Every entry in this file is a machine-learned estimate of what the listed functional would return, not a calculated or measured result. Some random noise has been added.

What does ML-estimated r2SCAN give for the interfacial work of separation (both surfaces relaxed, impurity retained by the one that binds it more strongly) of the Na(110)/fluorite-type SrF2(111) interface after the addition of 5.6 atoms of H per square nanometre (remark: not checked against measurements)? 0.7 J/m².
Question: For the Mo(110)-on-BaO-ended cubic perovskite-type BaTiO3(001) interface carrying 9.5 atoms of B per square nanometre (remark: not checked against measurements), what is the work of separation (relaxed, with the impurity staying on whichever surface gives the lower energy) in ML-estimated r2SCAN? Answer: 1.3 J/m².
Our ML-estimated r2SCAN estimate of the work of separation for Ag(111) deposited over F at an areal density of 10.9 nm^-2 on molybdenum disilicide-type MoSi2(001) (remark: not checked against measurements) is 0.3 J/m².
As for the Pd(001)/W-ended CuAl2-type W2B(001) junction incorporating Cl at a dose of 3.2e14 cm^-2 (remark: not checked against measurements), the impurity-modified work of separation with ML-estimated r2SCAN comes out at 2.1 J/m².
